Surrogate-model predictions for possibly hypothetical materials

* a-B64Mo6Ta18Zr12: ML-r²SCAN (remark: a learned potential made the glass; the modulus is about 15% above a fully relaxed glass's) Young's modulus of elasticity 267 GPa
* In6CdSiS8 (110) (F-43m): an ML model of the study of adsorption in HSE06 (starting from r2SCAN's structures) E_ads(H) from HSE06 -0.13 eV
* Ag3Bi8S13 (C222_1): ML-HSE estimated VBM–CBM gap 0.00 eV
* Al12B9Co79 metallic glass: ML-r²SCAN (remark: a learned potential made the glass) volumetric mass density 7.86 g/cm3
* Fr3TlCdF20 (R-3): ML-r²SCAN estimated VBM–CBM gap 1.85 eV
* Li2Al2PoO6 (C2/m): ML-r²SCAN hole effective mass 1.66 m0
* largely disordered RuBe on amorphous Al2O3: ML-r²SCAN (remark: a learned potential made the glass) unrelaxed work of separation 2.67 J/m2
* GeMnS3 (C2): ML-r2SCAN+rVV10 estimated VBM–CBM gap 1.54 eV
* Sr2Au5In2 (P4/mmm): ML-r²SCAN E_f -0.53 eV atom⁻¹
* calcium zirconate (001) with a titanium nitride (001) overlayer: ML-r2SCAN+rVV10 (remark: this method failed a lab check) separation work 1.39 J/m2
* a-Hf0.87Zr0.13OxNy (N/(N+O) = 0.18): ML-r2SCAN+rVV10 (remark: a learned potential made the glass) energy of formation -3.34 eV atom⁻¹
* CaMg3Pt2 (C2/m): ML-r²SCAN plasma frequency 4.05 eV
* tetragonal tantalum tetratelluride (100)/rock-salt magnesium oxide (100), fit 2: ML-r2SCAN+rVV10 with HSE06 band edges (remark: this method failed a lab check) n-type Schottky barrier 5.00 eV
* a-Te0.68La0.32O1.84: ML-r²SCAN (remark: a learned potential made the glass) total dielectric constant (electronic + ionic) 18.0
* La3ZrCdPd (P4/mmm): ML-r²SCAN plasma frequency 3.42 eV
* Sr5AgAl2 (I4/mcm): ML-r²SCAN plasma frequency 1.97 eV